# Surrogate-model predictions (not first-principles results)

compound & space group & theory & shear modulus μ [GPa] \\
\hline
triclinic Rb$_2$TlSrCaV$_3$Mn$_4$O$_{16}$ & #1 & ML-r²SCAN & 25.3 \\
orthorhombic Sr(F$_6$H$_4$O$_2$N)(NO$_3$) & #54 & ML-r2SCAN+rVV10 & 9.8 \\
SnP2S6 & R3 & ML-r2SCAN+rVV10 & 16.8 \\
cubic Gd$_3$Cr & #221 & ML-r²SCAN & 23.4 \\
rhombohedral Zr$_3$AuZn$_3$ & #146 & ML-r²SCAN & 45.9 \\
monoclinic RbPb$_2$I$_4$Br & #12 & ML-r²SCAN & 5.9 \\
Ti2SiAsTe2 & P4/mmm & ML-r2SCAN+rVV10 & 35.6 \\
cubic ScRhMg$_6$ & #225 & ML-r²SCAN & 26.8 \\
tetragonal Ta$_2$Pd$_3$ & #139 & ML-r²SCAN & 73 \\
ZnIn5Ga4 & C2/m & ML-r²SCAN & 9.3 \\
BaInSn & P-6m2 & ML-r²SCAN & 21.9 \\
hexagonal Ti$_6$GeC$_4$Ni & #187 & ML-r²SCAN & 115 \\
orthorhombic La$_5$In$_2$Te$_2$ & #64 & ML-r2SCAN+rVV10 & 22.2 \\
Lu2PdCuAs2O2 & P-4m2 & ML-r²SCAN & 36.2 \\
monoclinic CuMgV$_2$O$_6$ & #14 & ML-r2SCAN+U & 60 \\
triclinic Mo$_4$Cr$_4$Tc$_4$Si$_{23}$ & #1 & ML-r²SCAN & 164 \\
trigonal Au$_3$Cd$_2$In & #164 & ML-r²SCAN & 15.4 \\
orthorhombic MnMgCO$_5$ & #58 & ML-r2SCAN+U & 57 \\
triclinic C$_{20}$H$_{22}$N$_2$O$_{10}$ & #2 & ML-r2SCAN+rVV10 & 6.7 \\
monoclinic Sr$_4$Ca$_4$FeCoIrRu & #15 & ML-r²SCAN & 14.3 \\
orthorhombic CoAl$_2$TeO$_8$ & #65 & ML-r2SCAN+U & 141 \\
Na5Nb4O12 & C2/m & ML-r²SCAN & 53 \\
rhombohedral Ru$_4$ZnNb$_9$Te$_3$ & #146 & ML-r²SCAN & 60 \\
Sr2ZnUO6 & P21/c & ML-r²SCAN & 46.7 \\